Approximate values: calculated results with some random noise added.

For substitutional Mg on Ge or Si sites at the Si/Si<sub>0.75</sub>Ge<sub>0.25</sub>(001) heterointerface (1.66×10¹⁴/cm²) (remark: the alloy is an ordered stand-in), the segregation energy (from the interior of Si) at the approximate HSE06 level of theory is about -0.2 eV.
The approximate r²SCAN data give the segregation energy (from the interior of GaN) for P in place of N at the interface of Al0.25Ga0.75N on GaN(0001) (0.71×10¹⁴ per cm²) as about -0.07 eV.
When Br in an interfacial interstitial site of the Si<sub>0.5</sub>Ge<sub>0.5</sub>/Si(110) heterostructure (0.6×10¹⁴/cm²) (remark: another sort of site lies lower; the alloy is an ordered stand-in) is treated with approximate r²SCAN, the segregation energy (from the interior of Si0.5Ge0.5) is about -0.1 eV.
For a system consisting of P_N at the Al<sub>0.25</sub>Ga<sub>0.75</sub>N/GaN(0001) interface (2.85×10¹⁴/cm²), the approximate HSE06 segregation energy (from the interior of Al0.25Ga0.75N) is -0.33 eV.
As for antimony replacing germanium or silicon at the interface of Si<sub>0.5</sub>Ge<sub>0.5</sub> grown on (001)-oriented germanium (0.78×10¹⁴/cm²) (remark: the alloy is an ordered stand-in), the segregation energy (from the interior of Ge) with approximate r²SCAN comes out at -0.08 eV.
In the approximate r²SCAN description of Al- or Ga-site Si at the AlN-on-GaN(0001) interface (2.85×10¹⁴/cm²), the segregation energy (from the interior of AlN) is -0.6 eV.
For the segregation energy (from the interior of Si0.75Ge0.25) of Br in an interfacial interstitial site of the Si<sub>0.75</sub>Ge<sub>0.25</sub>/Si(110) heterostructure (1.19×10¹⁴/cm²) (remark: another sort of site lies lower; the alloy is an ordered stand-in), approximate HSE06 yields -0.01 eV.
Turning to the GaP/Si(001) heterojunction with Pb replacing an interfacial Si atom (1.69×10¹⁴/cm²), the approximate r²SCAN segregation energy (from the interior of Si) amounts to about -0.1 eV.
The segregation energy (from the interior of Ge) for the GaAs/Ge(001) heterojunction with Sb replacing an interfacial Ge atom (1.55×10¹⁴/cm²), according to approximate HSE06, is about -0.1 eV.
The short answer is that the approximate r²SCAN segregation energy (from the interior of Si) for Al_Ge or Al_Si at the Ge/Si(001) interface (0.84×10¹⁴/cm²) is about -0.57 eV.
At the approximate r²SCAN level, the segregation energy (from the interior of In0.5Ga0.5P) for S_P at the In<sub>0.5</sub>Al<sub>0.5</sub>P/In<sub>0.5</sub>Ga<sub>0.5</sub>P(001) interface (1.55×10¹⁴/cm²) is about 0.05 eV.
As for Cu as an interstitial at the interface of Ge on Si(110) (1.59×10¹⁴ per cm²) (remark: another sort of site lies lower), the segregation energy (from the interior of Si) with approximate r²SCAN comes out at about -0.01 eV.
The short answer is that the approximate r²SCAN segregation energy (from the interior of Ge) for O in an interfacial interstitial site of the GaAs/Ge(001) heterostructure (1.55×10¹⁴/cm²) (remark: a nearly equal site gives another shift) is -0.11 eV.
Property: segregation energy (from the interior of Si); system: C in place of Ge or Si at the interface of Si0.5Ge0.5 on Si(111) (1.95×10¹⁴ per cm²) (remark: the alloy is an ordered stand-in); approximate HSE06 value: -0.09 eV.
With the approximate r²SCAN functional, the segregation energy (from the interior of In0.5Ga0.5P) for Ge in place of Ga or In at the interface of In0.5Ga0.5P on GaAs(001) (0.78×10¹⁴ per cm²) works out to about -0.15 eV.
In this work, the segregation energy (from the interior of GaAs) for the fluorine interstitial at the interface between Al<sub>0.25</sub>Ga<sub>0.75</sub>As and the GaAs(001) substrate (0.78×10¹⁴/cm²) at the approximate r²SCAN level is about -0.5 eV.
The table lists the approximate HSE06 segregation energy (from the interior of In0.5Ga0.5As) for As- or P-site Te at the In<sub>0.5</sub>Ga<sub>0.5</sub>As-on-InP(001) interface (1.43×10¹⁴/cm²) as about 0.03 eV.
